Estimated by a model fitted to DFT

## trigonal IrGe₄(10-11)/tetragonal In(101)
surrogate r²SCAN+rVV10 results
interfacial work of separation: 1.28 J/m2